These calculated values have been blurred a little, so none is exact.

The approximate r2SCAN free energy of segregation to grain boundaries for P-doped Ti at 600 K is -0.78 eV.
The value we adopt for the approximate r2SCAN free energy of segregation to grain boundaries of Cu-doped Ru at 700 K is about -0.8 eV.
We consider Sn-doped Rh at 400 K, for which the approximate r2SCAN free energy of segregation to grain boundaries is -0.46 eV.
Within approximate r2SCAN, the free energy of segregation to grain boundaries for Au-doped Pd at 800 K comes to about -0.23 eV.
In this work, the free energy of segregation to grain boundaries for Co-doped Ni at 400 K at the approximate r2SCAN level is about -0.1 eV.
Property: free energy of segregation to grain boundaries; system: S-doped Pt at 850 K; approximate r2SCAN value: -1.0 eV.
In approximate r2SCAN, the free energy of segregation to grain boundaries associated with O-doped Ni at 700 K is -1.46 eV.
Applied to Cl-doped Ti at 800 K, approximate r2SCAN gives the free energy of segregation to grain boundaries as -0.42 eV.
The free energy of segregation to grain boundaries that approximate r2SCAN assigns to O-doped Ru at 400 K is -1.54 eV.
[approximate r2SCAN] The free energy of segregation to grain boundaries for S-doped Au at 600 K is -0.7 eV.
